Machine-learning estimates, not calculations

## P63/mmc Mg(0001) on F-43m CdSe(111)A
estimated r2SCAN+rVV10 results
remark: this method failed a lab check: work of separation
work of separation: 1.1 J/m2

## CoSb3(110) [Im-3] deposited on HfPdSn(110) [F-43m]
estimated r2SCAN+rVV10 results
work of separation: 2.6 J/m2

## Mg(10-10) [P6_3/mmc] deposited on Y2SiO5(11-1) [C2/c]
estimated r2SCAN+rVV10 results
remark: this method failed a lab check: work of separation
work of separation: 0.9 J/m2

## P6/mmm BaAg5(10-10) on P63/mmc ScAl3C3(0001)
estimated r2SCAN+rVV10 results
remark: this method failed a lab check: work of separation
work of separation: 1.9 J/m2